These calculated values have been blurred a little, so none is exact

Task: estimate the approximate DFT-HSE06 result for the Sr–F complex (Sr_La–F_O) in rhombohedral perovskite LaAlO₃.
Answer: binding energy Eb (p-type limit, EF = Ev, positive if bound) 0.14 eV

Task: estimate the approximate DFT-HSE06 result for the Sc–F complex (Sc_Zr–F_O) in baddeleyite (ZrO₂) (remark: the host may rearrange around Sc_Zr(+1)).
Answer: binding energy Eb (Fermi level at the host's own trapped hole's level, positive if bound) 0.04 eV

Q: What does approximate DFT-HSE06 give for the Ti–C complex (Ti_Si–C_Si) in 4H-SiC?
A: The binding energy Eb (neutral pair from neutral constituents, positive if bound) is 0.79 eV.

Task: estimate the approximate DFT-HSE06 result for migration of the In interstitial in zircon-type ZrSiO₄ (#141) (q = +1).
Answer: migration energy along [0 0 1] 0.06 eV